Estimated by a model fitted to DFT

compound	symmetry	case	functional	remark	result
polar orthorhombic HfO2	-	Li occupying one Hf site adjacent to a single F interstitial	estimated HSE06	shallow levels aren't counted	energy of the -2/-4 transition above the valence band top 2.33 eV
baddeleyite (ZrO2)	-	La on Zr's site next to interstitial Li	ML-HSE06	shallow levels aren't counted	transition level above valence band (+2/+1) 0.27 eV
2H-WSe2	-	In_W substitutional defect adjacent to substitutional Sn on the W site	ML-HSE06	shallow levels aren't counted	-2/-3 level, VBM-referenced 1.03 eV
sphalerite ZnSe	-	F atom occupying a Se site next to I in place of one Se atom	ML-HSE06	shallow levels aren't counted	ε(+2/0) above the valence band maximum 1.83 eV
diamond-cubic Ge	Fd-3m	vacancy of Ge next to interstitial N	ML-predicted HSE06	shallow levels aren't counted	thermodynamic charge transition level (-1/-2) from the valence band 0.64 eV
α-quartz SiO2	-	Ag on Si's site next to Be on Si's site	ML-HSE06	shallow levels aren't counted	thermodynamic -4/-5 level above the valence band 5.47 eV
θ-Al2O3	C2/m	complex of sodium in an interstitial position and vanadium in an interstitial position	ML-estimated hybrid DFT (HSE06)	shallow levels aren't counted	(2+/1+) thermodynamic transition level above the valence band edge 4.53 eV
2H-MoS2	-	Ca on the Mo site next to a Si atom occupying a S site	ML-HSE06	shallow levels aren't counted	0/-1 level relative to the VBM 0.8 eV
monoclinic Ga2O3	-	nearest-neighbor pair of interstitial N and Ta replacing a Ga atom	surrogate HSE06	shallow levels aren't counted	E(0/-1) − E_VBM 4.16 eV
wurtzite GaN	-	first-neighbour pair formed by one Na atom in place of a host Ga atom and substitutional Al on the Ga site	estimated HSE06	shallow levels aren't counted	E(0/-1) − E_VBM 0.59 eV
4H-SiC	-	Cu_Si-S_Si pair	ML-HSE06	shallow levels aren't counted	transition level above valence band (0/-1) 1.85 eV
cassiterite (SnO2)	-	Ag on the Sn site next to substitutional Ga on the Sn sublattice	ML-HSE06	shallow levels aren't counted	transition level above valence band (-1/-2) 1.43 eV
hafnon (HfSiO4)	-	1NN complex of an extra Fe atom between lattice sites with the V_O defect	estimated HSE06	shallow levels aren't counted	transition level above valence band (+5/+4) 0.94 eV
zinc-blende SiGe	F-43m	Be_Si-S_Si complex, an ordered alloy	surrogate HSE06	shallow levels aren't counted	thermodynamic charge transition level (0/-1) from the valence band 0.93 eV
wurtzite AlN	P63mc	nearest-neighbour configuration of the As-on-N substitution and a single Al vacancy	ML-HSE06	shallow levels aren't counted	transition level for +1/0 relative to the VBM 2.29 eV
InGaZnO4	P2/m	complex of Ag at a Ga site and Ti substituting for In, an ordered alloy	surrogate HSE06	shallow levels aren't counted	transition level above valence band (+2/+1) 0.18 eV
beta-Si3N4	P63/m	La on Si's site next to interstitial vanadium (V, which isn't a vacancy)	surrogate HSE	shallow levels aren't counted	(0/-) defect level above the top of the valence band 4.31 eV
rutile GeO2	P42/mnm	Si_Ge substitutional defect and substitutional Mg on the Ge site side by side	ML-predicted HSE06	shallow levels aren't counted	energy of the -1/-2 transition above the valence band top 1.3 eV
rhombohedral LaAlO3	-	Cd_Al substitutional defect and one In atom in place of a host Al atom on neighbouring sites	ML-predicted HSE06	shallow levels aren't counted	transition level above valence band (0/-1) 0.69 eV
sinoite (Si2N2O)	-	S_N substitutional defect adjacent to Al occupying one Si site	estimated HSE06	shallow levels aren't counted	+1/0 level, VBM-referenced 0.14 eV
diamond	-	Sc at a C site paired with Si substituting for C	ML-predicted HSE06	shallow levels aren't counted	0/-1 level relative to the VBM 3.43 eV
zinc-blende GaSb	-	Br on Sb's site next to a vacancy of Ga	ML-estimated HSE06	shallow levels aren't counted	energy of the 0/-1 transition above the valence band top 0.09 eV
Hf0.5Zr0.5O2 in hafnia's polar orthorhombic form, with Hf and Zr in alternate (001) planes	-	Al on Zr's site next to Ge on Hf's site	surrogate HSE06	shallow levels aren't counted	transition level above valence band (+1/0) 0.81 eV
BN	F-43m	single Mn interstitial as a nearest neighbour of Mo at a site normally held by B	ML-HSE06	shallow levels aren't counted	+2/+1 thermodynamic level (from VBM) 2.62 eV
CuAu-type InGaAs2	-	substitutional Zr on the Ga sublattice beside Nb substituting for In, an ordered alloy	ML-HSE06	shallow levels aren't counted	transition level above valence band (+3/+1) 0.02 eV
zinc-blende CdTe	-	silver at a cadmium site next to an extra, interstitial manganese atom	ML-estimated HSE06	shallow levels aren't counted	energy of the +1/0 transition above the valence band top 0.69 eV
cubic GaP	-	Ag on Ga's site next to interstitial K	ML-predicted HSE06	shallow levels aren't counted	energy of the +1/0 transition above the valence band top 0.01 eV
wurtzite BeO	P63mc	extra C atom between lattice sites adjacent to substitutional Cu on the Be site	estimated HSE06	shallow levels aren't counted	transition level above valence band (0/-1) 5.04 eV
A-type La2O3	-	N on O's site next to Sc on La's site	ML-estimated HSE06	shallow levels aren't counted	ε(+5/+4) − E_V 1.28 eV
diamond cubic Si	Fd-3m	complex of an Ag_Si substitution and interstitial O	ML-estimated HSE06	shallow levels aren't counted	transition level above valence band (+1/0) 0.3 eV
wurtzite ZnO	-	N occupying one O site with the F-on-O substitution as its nearest neighbour	ML-estimated HSE06	shallow levels aren't counted	position of the +4/+1 level above the VBM 0.04 eV
rutile TiO2	-	zinc substituting for titanium beside sodium substituting for titanium	estimated HSE06	shallow levels aren't counted	-1/-3 thermodynamic level (from VBM) 0.77 eV